non-crystalline Ta0.52Ti0.39Nb0.09O2.305 / ML-r²SCAN with HSE06's shift (remark: a learned potential made the glass; this method failed a lab check) / predicted Tauc gap 4.25 eV
non-crystalline silicon aluminum oxynitride (Al/(Si+Al) = 0.22, N/(N+O) = 0.44) / ML-r²SCAN with HSE06's shift (remark: a learned potential made the glass; this method failed a lab check) / predicted Tauc gap 5.32 eV